Estimated by a model fitted to DFT

{"compound": "yttrium fluoride", "space_group": "#62", "system": "Snᵢ diffusion, orthorhombic, +4 charge state", "method": "surrogate DFT-r2SCAN", "migration barrier [eV]": 2.18}
{"compound": "beta-silicon carbide", "system": "vacancy–scandium complex (V(C)–Sc(C))", "method": "ML-estimated DFT-HSE06", "E_bind (energy released on pairing) for Sc(C)⁰ + V(C)²⁺ -> (Sc(C)–V(C))²⁺ [eV]": 1.96}
{"compound": "HfZrO4", "space_group": "Pc", "system": "As on Hf's site next to Ge on Hf's site, an ordered alloy", "method": "ML-DFT-HSE06", "E_bind (energy released on pairing) for Fermi energy at mid-gap [eV]": 0.47}
{"compound": "rhombohedral LaAlO3", "space_group": "R-3c", "system": "Mg on La's site next to interstitial Cl", "method": "ML-DFT-HSE06", "E_bind (energy released on pairing) for Mg(La)⁻ + Clᵢ⁺ -> (Mg(La)–Clᵢ)⁰ [eV]": 1.08}